{"compound": "CaZrNb2O8", "space_group": "No. 146", "method": "ML-r²SCAN", "highest phonon frequency [cm-1]": 865}
{"compound": "CeGeCl5", "space_group": "No. 16", "method": "ML-r²SCAN", "highest phonon frequency [cm-1]": 298}
{"compound": "GeRuS", "space_group": "No. 14", "method": "ML-r²SCAN", "highest phonon frequency [cm-1]": 425}
{"compound": "FrLaZnSe3", "space_group": "No. 63", "method": "ML-r2SCAN+rVV10", "highest phonon frequency [cm-1]": 233}
{"compound": "In3SbTeSe2", "space_group": "No. 8", "method": "ML-r2SCAN+rVV10", "highest phonon frequency [cm-1]": 223}
{"compound": "SrCaNbSbO6", "space_group": "No. 14", "method": "ML-r²SCAN", "highest phonon frequency [cm-1]": 807}
{"compound": "Ca2DyRuO6", "space_group": "No. 14", "method": "ML-r²SCAN", "highest phonon frequency [cm-1]": 749}
{"compound": "NbCoSb", "space_group": "No. 225", "method": "ML-r²SCAN", "highest phonon frequency [cm-1]": 244}